These calculated values have been blurred a little, so none is exact

compound	symmetry	system	method	remark	result
β-Ga2O3	C2/m	C_{O}-Mg_{Ga} associate	approximate HSE	C_O–Mg_Ga(+5) has rearranged away from the named sites; C_O–Mg_Ga(+5) may not be converged; the host may rearrange around C_O–Mg_Ga(+5); C_O(+5) may not be converged	complex binding energy (positive = bound) for Fermi level at the host's own trapped hole's level 3.75 eV
baddeleyite-type HfO2	-	W_{Hf}-Y_{Hf} associate	approximate HSE	-	complex binding energy (positive = bound) for W_{Hf}^- + Y_{Hf}^- -> (W_{Hf}–Y_{Hf})^2- 0.03 eV